Compound  Symmetry  Functional  Maximum magnetic moment on an individual atom [Bohr magnetons]
tetragonal V2TiO6  #92  ML-r2SCAN+U  0.81
cubic Sn4Ag4CoCa4  #215  ML-r2SCAN+rVV10  1.96
orthorhombic BiNiCa2O5  #46  ML-r²SCAN  1.54
orthorhombic Bi6Cu13Na9O23  #68  ML-r2SCAN+U+rVV10  0.58
tetragonal Ir2CoU  #123  ML-r²SCAN  1.47
K2In4CoRhF20  P-1  ML-r²SCAN  2.82
ScReO4  I41md  ML-HSE  0.90
orthorhombic In2NiSiO6  #20  ML-r2SCAN+U  1.68